These calculated values have been blurred a little, so none is exact

approximate HSE predicts that a Ta atom occupying a Hf lattice site (Ta_Hf) in HfO2 (Pca21) has an E(0/-) - E_VBM of 5.27 eV.